Estimates, from a fitted model

For each compound: ML-estimated atomic volume [Å³]; ML-estimated Debye θ [K]; ML-estimated shear modulus [GPa]; ML-estimated point of fusion [K]
Nb2AgS3 17.82, 285, 44.2, 1600
TiBr4O12 14.71, 273, 18.4, 560
Ta3N 14.39, 327, 122, 2700
SmB2Ru2 14.17, 357, 67, 2000
Nd2FeTe2N2O14 13.41, 321, 31.9, 1100
Rb2InSi4S10F (space group I4/m) 25.0, 241, 13.0, 1000
Ni8Bi8SeI 21.3, 175, 22.9, 940
CsBa2Ta3O10 15.37, 341, 58, 1900
HgH5SC3N4 12.17, 199, 5.8, 430
KP0.9V0.1O3 (space group R3m) 15.27, 353, 17.1, 980
Zn3BP3O12 11.90, 447, 33.9, 1200
Pd(Ge3S4)2 22.1, 252, 17.8, 860
Al5NdO10Zn 10.78, 646, 83, 1900
Sb4Se5 27.6, 184, 17.3, 860
HoO5 13.57, 303, 23.3, 860
RbSmAs4O12 14.79, 352, 30.8, 1300
Nd3PCl3O6 (space group P6_3/m) 15.99, 346, 40.6, 1700
GaHI4O12 14.02, 244, 19.5, 670
NdSbO4 (space group C2/c) 13.42, 422, 63, 2000
KLaCl4 28.3, 216, 11.1, 980
Bi4Se5Cl2 27.9, 154, 14.8, 870
Rb2SnF6 16.94, 218, 12.5, 980
CdH9C4SBr2 (space group C2/c) 13.03, 196, 5.8, 420
BaFeBO4 13.35, 379, 35.7, 1400